At the ML-r²SCAN+rVV10 with HSE06 band edges level, a Br-on-Se substitution in Ba2Sb2Se6 (P21/c, No. 14) (remark: further charges may be stable) shows a (0/+1) thermodynamic transition level above the valence band edge of 0.85 eV. According to ML-r²SCAN with HSE06 band edges, interstitial O in Zr3SiO8 (P2, No. 3) (remark: further charges may be stable) has a (0/+1) thermodynamic transition level above the valence band edge of 1.19 eV. According to ML-DD-RSH-CAM, Sr on Ba's site in Ba2Cr6Se11 (Pnnm) (remark: further charges may be stable) has a (0/+1) thermodynamic transition level above the valence band edge of 0.01 eV. According to ML-r²SCAN with HSE06 band edges, a Mn-on-Hf substitution in HfZr3O8 (hafnium zirconium oxide) (I-42m, No. 121) (remark: further charges may be stable) has a (0/+1) thermodynamic transition level above the valence band edge of 1.48 eV. According to ML-HSE06, Mg on Zn's site in CdZn4Te4Se (Imm2) (remark: further charges may be stable) has a (0/+1) thermodynamic transition level above the valence band edge of 0.01 eV. According to ML-r²SCAN+rVV10 with HSE06 band edges, a Si-on-Cd substitution in Cu2CdSnSSe3 (Cm, No. 8) (remark: further charges may be stable) has a (0/+1) thermodynamic transition level above the valence band edge of 0.67 eV. According to ML-r²SCAN with HSE06 band edges, a Se-on-As antisite in C2As2Se (I41/acd, No. 142) (remark: further charges may be stable) has a (0/+1) thermodynamic transition level above the valence band edge of 0.86 eV. At the ML-HSE06 level, a Ga-on-Ge substitution in Ca2GeSiN4 (I-4, No. 82) (remark: further charges may be stable) shows a (0/+1) thermodynamic transition level above the valence band edge of 0.44 eV. According to ML-r²SCAN with HSE06 band edges, a B-on-C substitution in Sc4C3 (scandium carbide) (I-43d, No. 220) (remark: further charges may be stable) has a (0/+1) thermodynamic transition level above the valence band edge of 0.01 eV. At the ML-r²SCAN with HSE06 band edges level, an As-on-Si antisite in zinc silicon arsenide (I-42d, No. 122) (remark: further charges may be stable) shows a (0/+1) thermodynamic transition level above the valence band edge of 1.08 eV. According to ML-r²SCAN with HSE06 band edges, a Cd-on-Al substitution in aluminum nitride (P42/mnm, No. 136) (remark: further charges may be stable) has a (0/+1) thermodynamic transition level above the valence band edge of 0.46 eV. According to ML-HSE06, a Sr-on-Ag substitution in K3Ag3As2 (potassium silver arsenide) (R-3m, No. 166) (remark: further charges may be stable) has a (0/+1) thermodynamic transition level above the valence band edge of 1.50 eV. According to ML-r²SCAN with HSE06 band edges, Dy on Ba's site in BaGaSnH (P3m1) (remark: further charges may be stable; 4f levels left out) has a (0/+1) thermodynamic transition level above the valence band edge of 0.80 eV. According to ML-HSE06, a Cl-on-Se substitution in Cs2MnSe2 (cesium manganese selenide) (Ibam, No. 72) (remark: further charges may be stable) has a (0/+1) thermodynamic transition level above the valence band edge of 2.58 eV. According to ML-r²SCAN with HSE06 band edges, interstitial Y in Y2GeS5 (P21/c, No. 14) (remark: further charges may be stable) has a (0/+1) thermodynamic transition level above the valence band edge of 2.62 eV. According to ML-r²SCAN with HSE06 band edges, interstitial O in orthorhombic silver aluminum oxide (remark: further charges may be stable) has a (0/+1) thermodynamic transition level above the valence band edge of 0.81 eV. At the ML-r²SCAN with HSE06 band edges level, a Ti-on-Ta substitution in tantalum(V) oxide (Cm, No. 8) (remark: further charges may be stable) shows a (0/+1) thermodynamic transition level above the valence band edge of 0.67 eV. At the ML-r²SCAN with HSE06 band edges level, a B vacancy defect in LiBS3 (P21/c, No. 14) (remark: further charges may be stable) shows a (0/+1) thermodynamic transition level above the valence band edge of 0.79 eV. At the ML-DD-RSH-CAM level, a Sr-on-Al substitution in yttrium aluminum borate (R32, No. 155) (remark: further charges may be stable) shows a (0/+1) thermodynamic transition level above the valence band edge of 1.65 eV. According to ML-r²SCAN with HSE06 band edges, F on O's site in MoO3 (R-3c) (remark: further charges may be stable) has a (0/+1) thermodynamic transition level above the valence band edge of 2.12 eV. At the ML-HSE06 level, interstitial H in Sc(SeO3)(OH) (P-1, No. 2) (remark: further charges may be stable) shows a (0/+1) thermodynamic transition level above the valence band edge of 3.43 eV. At the ML-r²SCAN with HSE06 band edges level, a S-on-O substitution in Be2V2O7 (beryllium vanadium oxide) (C2/c, No. 15) (remark: further charges may be stable) shows a (0/+1) thermodynamic transition level above the valence band edge of 1.87 eV. According to ML-DD-RSH-CAM, a Nb-on-Ac antisite in AcNbO4 (actinium niobium oxide) (I41/amd, No. 141) (remark: further charges may be stable) has a (0/+1) thermodynamic transition level above the valence band edge of 5.12 eV. According to ML-r²SCAN with HSE06 band edges, Ba on P's site in Ba8P5H (I-4) (remark: further charges may be stable) has a (0/+1) thermodynamic transition level above the valence band edge of 1.21 eV.